Properties predicted by machine learning for possibly hypothetical materials (not simulated directly)

melt-quenched amorphous Si$_{5}$As$_{15}$Te$_{65}$Se$_{15}$ by ML-r2SCAN+D3 (remark: a learned potential made the glass) -> per-atom formation energy 0.07 eV atom⁻¹
Ca$_{3}$I$_{4}$Br$_{2}$ (Imm2, no. 44) by ML-r2SCAN+U+rVV10 -> electron effective mass m* 0.81 m0
melt-quenched amorphous (Ta$_{2}$O$_{5}$)$_{0.408}$(TiO$_{2}$)$_{0.38}$(ZrO$_{2}$)$_{0.211}$ by ML-r2SCAN meta-GGA (remark: a learned potential made the glass) -> static dielectric constant ε$_{0}$ 21.8
YAgCr$_{2}$O$_{8}$ (I$\bar{4}$, no. 82) by ML-r2SCAN+U -> electron effective mass m* 1.86 m0
CdGeN2 (Pmc21), (211) surface by ML-r2SCAN meta-GGA -> IP 5.36 eV
BaGeF6 (R-3m), Cr on Ge's site by ML-DD-RSH-CAM (remark: further charges may be stable) -> (+/0) level relative to the valence band maximum 2.45 eV
Sc$_{2}$(SO$_{3}$)$_{2}$(SO$_{4}$) (P2$_{1}$/c, no. 14) by ML-r2SCANh -> formation energy -2.25 eV atom⁻¹
Ca$_{2}$Au$_{2}$Al (C2/m, no. 12) by ML-r2SCAN meta-GGA (remark: without LO-TO splitting) -> ω$_{max}$(Γ) 285 1/cm